Estimates, from a fitted model

# ML-estimated band-gap energy [eV]; ML-estimated enthalpy of formation [eV/atom]; ML-estimated bulk modulus B [GPa]
In8S5.3Te9.7: 1.24 -0.42 29.1
SrSnTa2O8 (space group P2/c): 4.29 -2.92 141
Cl6Cu3HfO2: 2.23 -1.39 27.2
La4LiO12Ta3: 1.80 -3.37 142
Sr0.34Pb0.66Se: 1.27 -1.10 46.0
CsAuCl2.85Br0.15: 1.71 -1.16 16.5
Rh0.05Ru0.95As2: 0.84 -0.39 156
Hg3H2PCl: 2.15 -0.14 26.8
K0.5Na0.5Cl: 8.27 -2.20 21.3
K3Na3Pd3S11Ta2: 1.65 -1.09 25.8
Li2S4SiSr: 4.34 -1.60 47.1
AgIn3S5: 1.76 -0.65 64
Ca16Nb5N19 (space group P-1): 2.53 -1.27 97
K2.4Rb1.6Ag9Sb4S12: 1.96 -0.50 26.4
InLiO12Rb2W3: 4.09 -2.25 48.2
Zn0.3Ba0.7CrO4 (space group P2/c): 2.22 -2.24 57